Estimated by a model fitted to DFT

- Cu(001)/scheelite-type CaMoO4(112) interface: estimated r2SCAN+rVV10 (remark: this method failed a lab check: a work of adhesion's change between two substrates) ideal work of separation (W_sep) 0.76 J/m2
- OsAl2(101) (I4/mmm) with a ZrB12(110) (Fm-3m) overlayer: estimated r2SCAN+rVV10 (remark: this method failed a lab check: work of separation) separation work 3.69 J/m2
- ZrH2(101) (I4/mmm) with a ZrN(100) (Fm-3m) overlayer: estimated r2SCAN+rVV10 separation work 1.62 J/m2
- NbIr3(100) (Pm-3m) with a ScAl3(100) (Pm-3m) overlayer: estimated r2SCAN+rVV10 separation work 6.56 J/m2